Note: every value here is a machine-learned estimate of the named method's result; none was calculated or measured. Some random noise has been added.

For a layer of Cr (110) on a substrate of TiN (110) with carbon at a coverage of 0.58 ML sandwiched between them (remark: not checked against measurements), the ML-r2SCAN meta-GGA separation energy per unit area (after relaxation, impurity kept on the side that minimizes the energy) is 3.2 J/m^2.
Our ML-r²SCAN+rVV10 estimate of the relaxed film-substrate work of separation for the K (110)/Ni₂Si (100) interface after the addition of 8.5 hydrogen atoms per square nanometre (remark: this method has passed no lab check, and failed one on pairs that react) is 1.1 J/m^2.
With exchange and correlation described by ML-r²SCAN+rVV10, the relaxed adhesion energy (work per area to split the interface, minimized over which surface keeps the impurity) for an interface holding oxygen at an areal density of 4.9 nm^-2 between TiN (001) and WSi₂ (001) (remark: this method has passed no lab check, and failed one on pairs that react) is about 2.25 J/m^2.
System: a layer of Cu (001) on a substrate of C-terminated WC (0001) with chlorine at a coverage of 0.19 ML sandwiched between them (remark: this method has passed no lab check, and failed one on pairs that react); functional: ML-r²SCAN+rVV10; relaxed film-substrate work of separation: 2.9 J/m^2.
Our ML-r2SCAN meta-GGA estimate of the relaxed interfacial work of separation for the interface between Pt (111) and Al₂SiO₅ (001) containing an amount of boron equivalent to 0.88 ML (remark: not checked against measurements) is 1.3 J/m^2.
When a film of Cu (111) on Al-terminated Nb₂AlC (0001) with a sheet density of 1.1e15 oxygen atoms per cm² at the interface (remark: not checked against measurements) is treated with ML-r2SCAN meta-GGA, the relaxed separation work (lower of the values for leaving the impurity on the film or on the substrate) is about 0.8 J/m^2.
The ML-r2SCAN meta-GGA prediction for the interfacial work of separation of the NiAl (110)/LiAlO₂ (100) interface after the addition of 2.3e14 atoms/cm² of nitrogen (remark: not checked against measurements) is 0.1 J/m^2.
